formula	theory	remark	work of separation W_sep [J m⁻²]
film of MgPSe3(0001) on RbCaF3(110)	ML-r2SCAN+rVV10	this method failed a lab check	0.23
film of InGaSb2(001) [zincblende (100)] on Bi2Al4O9(100)	ML-r2SCAN+rVV10	this method failed a lab check	0.84
film of BaS(100) on Na2S(111)	ML-r2SCAN+rVV10	this method failed a lab check	0.44
film of PtSi(100) on Li2Se(110)	ML-r2SCAN+rVV10	this method failed a lab check	0.98
film of Bi4O7(010) on InP(110)	ML-r2SCAN+rVV10	this method failed a lab check	1.03
film of MnBi(10-10) on ZrGeTe4(010)	ML-r2SCAN+rVV10	this method failed a lab check	0.39
film of LaGaO3(100) on Dy2O2Te(103)	ML-r2SCAN+rVV10	this method failed a lab check	1.54
film of Ni3Sn4(001) on ZnGeN2(010)	ML-r2SCAN+rVV10	this method failed a lab check	1.74